Machine-learning estimates, not calculations

We ran ML-predicted r²SCAN+rVV10 on the AuI(001)/Ca$_4$Al$_6$O$_{13}$(100) interface and found that its W$_{sep}$ is 0.3 J m-2. When the Sc$_2$Te$_3$(001)/ZnTe(110) interface is calculated with ML-predicted r²SCAN+rVV10, the W$_{sep}$ is 0.79 J m-2. We ran ML-predicted r²SCAN+rVV10 on the AgMg(110)–β-NaFeO2-structured LiGaO$_2$(010) interface (remark: this method failed a lab check: a work of adhesion's change between two substrates) and found that its W$_{sep}$ is 1.36 J m-2. When the GaSb(111)A/AlSb(111)A interface is calculated with ML-predicted r²SCAN+rVV10, the W$_{sep}$ is 1.67 J m-2. When the Nb$_2$B$_3$(111)/CaTi$_2$O$_4$(001) interface is calculated with ML-predicted r²SCAN+rVV10, the W$_{sep}$ is 2.06 J m-2. We ran ML-predicted r²SCAN+rVV10 on Pm-3m FeRh(110) on Cmcm ZrTe5(010) and found that its W$_{sep}$ is 1.19 J m-2. When the CuAu(110)/HfSiS(001) interface is calculated with ML-predicted r²SCAN+rVV10, the W$_{sep}$ is 1.04 J m-2. We ran ML-predicted r²SCAN+rVV10 on the HfH$_2$(112)/TaSi$_2$(10$\bar{1}$1) interface and found that its W$_{sep}$ is 2.96 J m-2.